A fitted model's guesses for real and hypothetical materials (not calculations).

We ran ML-HSE06+SOC on the AlxGa1−xSb (x = 0.1875)/In0.625Ga0.375As0.75Sb0.25 heterojunction grown on GaSb(001) and found that its estimated Eg(first layer) is 0.80 eV.

When the InxGa1−xAs (x = 0.375)/HgxZn1−xSe (x = 0.5625) heterojunction grown on InP(001) is calculated with ML-HSE06+SOC, the estimated Eg(first layer) is 0.61 eV.

We ran ML-HSE06+SOC on the InxGa1−xAs (x = 0.4375)/In0.4375Ga0.5625As0.75P0.25 heterojunction grown on InP(001) and found that its estimated Eg(first layer) is 0.63 eV.

We ran ML-HSE06+SOC on the InxGa1−xAs (x = 0.5625)/InxAl1−xAs (x = 0.3125) heterojunction grown on InP(001) and found that its estimated Eg(first layer) is 0.60 eV.

We ran ML-HSE06+SOC on the MgS1−xTex (x = 0.6875)/InxGa1−xAs (x = 0.6875) heterojunction grown on InP(001) and found that its estimated Eg(first layer) is 2.37 eV.

When InAs0.6875P0.3125/MgS0.9375Se0.0625 on GaSb(001) is calculated with ML-HSE06+SOC, the estimated Eg(first layer) is 0.499 eV.

When the AlxGa1−xSb (x = 0.25)/GaSb heterojunction grown on InP(001) is calculated with ML-HSE06+SOC, the estimated Eg(first layer) is 0.84 eV.

When the InxGa1−xP (x = 0.375)/InxGa1−xP (x = 0.625) heterojunction grown on GaP(001) is calculated with ML-HSE06+SOC, the estimated Eg(first layer) is 1.91 eV.

We ran ML-HSE06+SOC on the Si1−xGex (x = 0.21875)/Si heterojunction grown on Ge(001) and found that its estimated Eg(first layer) is 0.522 eV.

When the InxGa1−xAs (x = 0.875)/In0.75Al0.1875Ga0.0625As heterojunction grown on InP(001) is calculated with ML-HSE06+SOC, the estimated Eg(first layer) is 0.365 eV.

When In0.625Ga0.375As/In0.1875Al0.8125As0.3125Sb0.6875 on InP(110) is calculated with ML-HSE06+SOC, the estimated Eg(first layer) is 0.544 eV.

When the In0.75Ga0.25As0.5625P0.4375/Hg0.25Cd0.75S0.375Se0.4375Te0.1875 heterojunction grown on GaSb(001) is calculated with ML-HSE06+SOC, the estimated Eg(first layer) is 0.479 eV.

When the ZnO/Mg0.125Cd0.125Zn0.75O heterojunction grown on GaN(0001) is calculated with ML-HSE06+SOC, the estimated Eg(first layer) is 2.44 eV.

We ran ML-HSE06+SOC on the InxGa1−xAs (x = 0.9375)/AlAs1−xPx (x = 0.125) heterojunction grown on Al0.875Ga0.125Sb(001) and found that its estimated Eg(first layer) is 0.191 eV.

We ran ML-HSE06+SOC on the CdS1−xSex (x = 0.1875)/GaAs1−xSbx (x = 0.875) heterojunction grown on GaSb(110) and found that its estimated Eg(first layer) is 1.63 eV.

We ran ML-HSE06+SOC on the GaAs1−xPx (x = 0.0625)/HgxZn1−xSe (x = 0.625) heterojunction grown on GaSb(001) and found that its estimated Eg(first layer) is 0.284 eV.

When the GaAs1−xSbx (x = 0.375)/GaAs1−xSbx (x = 0.5) heterojunction grown on GaP(001) is calculated with ML-HSE06+SOC, the estimated Eg(first layer) is 0.72 eV.

We ran ML-HSE06+SOC on the In0.3125Ga0.6875As0.3125Sb0.6875/In0.0625Al0.625Ga0.3125As0.4375Sb0.5625 heterojunction grown on GaSb(110) and found that its estimated Eg(first layer) is 0.267 eV.

We ran ML-HSE06+SOC on the GaAs/GaAs heterojunction grown on In0.25Ga0.75As(001) and found that its estimated Eg(first layer) is 1.03 eV.

We ran ML-HSE06+SOC on the AlxGa1−xSb (x = 0.875)/AlSb heterojunction grown on AlSb(001) and found that its estimated Eg(first layer) is 1.45 eV.

When the GaAs1−xSbx (x = 0.4375)/AlxGa1−xAs (x = 0.4375) heterojunction grown on GaAs(001) is calculated with ML-HSE06+SOC, the estimated Eg(first layer) is 0.86 eV.

When the GaN/CdxZn1−xO (x = 0.1875) heterojunction grown on AlN(0001) is calculated with ML-HSE06+SOC, the estimated Eg(first layer) is 3.14 eV.

We ran ML-HSE06+SOC on the In0.5Ga0.5As0.8125P0.1875/GaAs1−xSbx (x = 0.25) heterojunction grown on In0.875Al0.125As(001) and found that its estimated Eg(first layer) is 0.482 eV.

We ran ML-HSE06+SOC on the InxAl1−xAs (x = 0.1875)/Si1−xGex (x = 0.25) heterojunction grown on GaAs(110) and found that its estimated Eg(first layer) is 1.68 eV.

When the ZnxCd1−xSe (x = 0.25)/InP heterojunction grown on GaAs0.375Sb0.625(001) is calculated with ML-HSE06+SOC, the estimated Eg(first layer) is 1.51 eV.

When the GaSb/InxAl1−xP (x = 0.5) heterojunction grown on GaSb(001) is calculated with ML-HSE06+SOC, the estimated Eg(first layer) is 0.59 eV.

When Al0.875Ga0.125N/In0.0625Ga0.9375N on AlN(0001) is calculated with ML-HSE06+SOC, the estimated Eg(first layer) is 5.35 eV.

We ran ML-HSE06+SOC on In0.3125Ga0.6875As0.25Sb0.75/In0.125Ga0.875Sb on In0.875Ga0.125As(001) and found that its estimated Eg(first layer) is 0.339 eV.

When the In0.625Ga0.375As0.8125P0.1875/AlP1−xSbx (x = 0.625) heterojunction grown on InP(001) is calculated with ML-HSE06+SOC, the estimated Eg(first layer) is 0.70 eV.

When the Al0.3125Ga0.6875P0.6875Sb0.3125/InxAl1−xP (x = 0.375) heterojunction grown on GaP(110) is calculated with ML-HSE06+SOC, the estimated Eg(first layer) is 0.84 eV.

We ran ML-HSE06+SOC on the InxGa1−xAs (x = 0.5625)/InxAl1−xP (x = 0.75) heterojunction grown on In0.625Al0.375As(001) and found that its estimated Eg(first layer) is 0.542 eV.

We ran ML-HSE06+SOC on the InxGa1−xSb (x = 0.4375)/InAs1−xSbx (x = 0.25) heterojunction grown on InP(001) and found that its estimated Eg(first layer) is 0.325 eV.